At the ML-r2SCAN+rVV10 level, the (1 3 0) face of TaTi3Nb4In4C5 (I-4) shows an electron work function of 3.99 eV.

According to ML-r2SCAN+rVV10 with HSE06 band edges, F-43m InSb(100) on R-3c Al2O3(0001) has a ΔE_v (InSb relative to Al2O3) of 3.17 eV.

According to ML-r2SCAN+rVV10 with HSE06 band edges, the P63/mmc Pt2B(0001)/Cmcm BaZnOS(010) interface (remark: this method failed a lab check) has a Schottky barrier Φ_n of 1.08 eV.

According to ML-DFT-r2SCAN, tungsten-tantalum-yttrium metallic glass (49 at.% W, 40 at.% Ta and 11 at.% Y) (remark: a learned potential made the glass; the modulus is about 15% above a fully relaxed glass's) has a modulus of elasticity in tension of 134 GPa.

At the ML-r2SCAN+rVV10 level, Cu2HgSiTe2Se2 (Fmm2) shows an isotropic average of the lattice thermal conductivity tensor at 300 K without isotopic disorder (phonon Boltzmann equation, r2SCAN meta-GGA) of 0.99 W/mK.

According to ML-DFT-r2SCAN, Pt4Cu3 (P63/mmc) (remark: without LO-TO splitting) has a top zone-centre optical mode of 246 cm^-1.

According to ML-DFT-PBEsol, the (110) surface of Zr8AlN3 (I4/mmm) has an electron work function of 3.32 eV.

At the ML-DFT-r2SCAN level, titanium silver antimonide (Ti2AgSb) (P42/mmc) shows an incompressibility of 111 GPa.

According to ML-DFT-r2SCAN, ZrRh3 intermetallic (Pm-3m) has an electrical resistivity at 300 K of 10.7 uOhm cm.

At the ML-DFT-r2SCAN level, the (10-10) face of YFe3Os6Pt2 intermetallic (P-62m) shows an E_ad of O using r²SCAN of -1.64 eV.

At the ML-r2SCAN+rVV10 level, yttrium manganese telluride (Y2Mn2Te5) (P-4m2) shows a predicted VBM–CBM gap of 0.54 eV.

At the ML-HSE06 + SOC level, an AlAs0.4375P0.5625/GaAs heterostructure grown on ZnSe(001) (remark: this method failed a lab check) shows a ΔE_c (GaAs relative to AlAs0.4375P0.5625) of 0.18 eV.

At the ML-r2SCAN, quasi-harmonic to first order level, scandium molybdenum carbide (ScMoC2) (Pnma) shows an α_V/3 at 300 K (r2SCAN) of 6.3 ppm/°C.

At the ML-DFT-HSE06 level, potassium vanadium nitride (KVN2) (C2/c) shows a predicted VBM–CBM gap of 1.92 eV.

At the ML-DFT-r2SCAN level, platinum containing dissolved lanthanum at 500 kelvin shows a ΔG_seg (bulk → GB) of -1.42 eV.

At the ML-r2SCAN on a learned potential's paths level, Lu vacancy (V_Lu) diffusion in lutetium monotelluride (P63/mmc) (path: the easiest) shows a migration energy of 1.56 eV.